A fitted model's guesses for materials that may not exist.

With ML-r2SCAN+rVV10, we obtain for a KI (100) (Fm-3m)/V2Se9 (110) (C2/c) junction (remark: this method failed a lab check) a work of separation W_sep of 0.17 J/m^2.
With ML-r2SCAN+rVV10, we obtain for a Sn2S3 (001) (Pnma)/Te2O5 (100) (P21) junction (remark: this method failed a lab check) a work of separation W_sep of 0.70 J/m^2.
With ML-r2SCAN+rVV10, we obtain for a TiIr3 (100) (Pm-3m)/La2Pd2O5 (100) (P42/m) junction (remark: this method failed a lab check) a work of separation W_sep of 2.70 J/m^2.
Calculations on an YH2 (110) (Fm-3m)/InSb (110) (F-43m) junction with ML-r2SCAN+rVV10 (remark: this method failed a lab check) yield a work of separation W_sep of 1.21 J/m^2.
With ML-r2SCAN+rVV10, we obtain for a SrF2 (110) (Fm-3m)/RbDyO2 (0001) (R-3m) junction (remark: this method failed a lab check) a work of separation W_sep of 0.28 J/m^2.
Calculations on a ScPt3 (110) (Pm-3m)/InSe (0001) (P63/mmc) junction with ML-r2SCAN+rVV10 (remark: this method failed a lab check) yield a work of separation W_sep of 1.17 J/m^2.
Calculations on a Ti3B4 (001) (Immm)/ZnTe (100) (F-43m) junction with ML-r2SCAN+rVV10 (remark: this method failed a lab check) yield a work of separation W_sep of 1.76 J/m^2.
Calculations on a ThCu2P2 (0001) (P-3m1)/InSe (0001) (P-6m2) junction with ML-r2SCAN+rVV10 (remark: this method failed a lab check) yield a work of separation W_sep of 0.45 J/m^2.
Calculations on a BeO (11-20) (P63mc)/Si3N4 (10-10) (P63/m) junction with ML-r2SCAN+rVV10 (remark: this method failed a lab check) yield a work of separation W_sep of 1.73 J/m^2.
With ML-r2SCAN+rVV10, we obtain for a Cu (111) (Fm-3m)/MgTe2 (110) (Pa-3) junction, lattice match 2 (remark: this method failed a lab check) a work of separation W_sep of 1.42 J/m^2.
With ML-r2SCAN+rVV10, we obtain for a TaSi2 (0001) (P6422)/Sr4P2O (001) (I4/mmm) junction, lattice match 2 (remark: this method failed a lab check) a work of separation W_sep of 1.28 J/m^2.
Calculations on an InSe (0001) (R3m)/DyH2 (111) (Fm-3m) junction with ML-r2SCAN+rVV10 (remark: this method failed a lab check) yield a work of separation W_sep of 0.90 J/m^2.
With ML-r2SCAN+rVV10, we obtain for a Lu (0001) (P63/mmc)/ZnSe (110) (F-43m) junction (remark: this method failed a lab check) a work of separation W_sep of 2.15 J/m^2.
With ML-r2SCAN+rVV10, we obtain for Im-3m W(111) on P-62m TaN(11-20) (remark: this method failed a lab check) a work of separation W_sep of 3.70 J/m^2.
Calculations on C2/m Ni3Sn4(001) on I-4 Ni3P(110) with ML-r2SCAN+rVV10 (remark: this method failed a lab check) yield a work of separation W_sep of 2.27 J/m^2.
With ML-r2SCAN+rVV10, we obtain for Pm-3n Nb3Pt(100) on P4/nmm CuMnAs(100), fit 2 (remark: this method failed a lab check) a work of separation W_sep of 3.39 J/m^2.
With ML-r2SCAN+rVV10, we obtain for a MgS (100) (Fm-3m)/YNiSb (110) (F-43m) junction (remark: this method failed a lab check) a work of separation W_sep of 0.80 J/m^2.
Calculations on Cmcm ScSi(111) on P63/mmc SrAgP(0001) with ML-r2SCAN+rVV10 (remark: this method failed a lab check) yield a work of separation W_sep of 0.88 J/m^2.
Calculations on a W (100) (Pm-3n)/InBr (010) (Cmcm) junction with ML-r2SCAN+rVV10 (remark: this method failed a lab check) yield a work of separation W_sep of 1.56 J/m^2.
Calculations on a TiSi2 (111) (Fddd)/ZnTe (110) (F-43m) junction with ML-r2SCAN+rVV10 (remark: this method failed a lab check) yield a work of separation W_sep of 0.60 J/m^2.
Calculations on Pm-3m HfRu(100) on F-43m ScAuSn(110) with ML-r2SCAN+rVV10 (remark: this method failed a lab check) yield a work of separation W_sep of 3.41 J/m^2.
With ML-r2SCAN+rVV10, we obtain for Fm-3m Mg2Sn(111) on Pm-3m YB6(111) (remark: this method failed a lab check) a work of separation W_sep of 0.95 J/m^2.
With ML-r2SCAN+rVV10, we obtain for a WS2 (0001) (P63/mmc)/CrO2 (101) (P42/mnm) junction (remark: this method failed a lab check) a work of separation W_sep of 0.39 J/m^2.
With ML-r2SCAN+rVV10, we obtain for a Co2MnGe (111) (Fm-3m)/TiGe2 (111) (Fddd) junction (remark: this method failed a lab check) a work of separation W_sep of 4.07 J/m^2.
With ML-r2SCAN+rVV10, we obtain for a Bi2Al4O9 (001) (Pbam)/RuS2 (100) (Pa-3) junction (remark: this method failed a lab check) a work of separation W_sep of 0.46 J/m^2.
With ML-r2SCAN+rVV10, we obtain for a Co (10-10) (P63/mmc)/Ti2AlC (0001) (P63/mmc) junction (remark: this method failed a lab check) a work of separation W_sep of 4.83 J/m^2.
Calculations on a SrHfO3 (010) (Pnma)/MgTe2 (100) (Pa-3) junction with ML-r2SCAN+rVV10 (remark: this method failed a lab check) yield a work of separation W_sep of 0.70 J/m^2.
Calculations on an InGaN2 (100) (Pmc21) [wurtzite (11-20)]/C (100) (Fd-3m) junction with ML-r2SCAN+rVV10 (remark: this method failed a lab check) yield a work of separation W_sep of 3.94 J/m^2.
Calculations on a PbSe (111) (Fm-3m)/NdNbO4 (010) (C2/c) junction with ML-r2SCAN+rVV10 (remark: this method failed a lab check) yield a work of separation W_sep of 0.30 J/m^2.
Calculations on a TiN (100) (Fm-3m)/InN (0001)A (P63mc) junction with ML-r2SCAN+rVV10 (remark: this method failed a lab check) yield a work of separation W_sep of 2.23 J/m^2.
Calculations on a Ti (0001) (P63/mmc)/Cu (100) (Fm-3m) junction, lattice match 4 with ML-r2SCAN+rVV10 (remark: this method failed a lab check) yield a work of separation W_sep of 4.17 J/m^2.
With ML-r2SCAN+rVV10, we obtain for Fm-3m GdSb(100) on F-43m InP(100) (remark: this method failed a lab check) a work of separation W_sep of 1.20 J/m^2.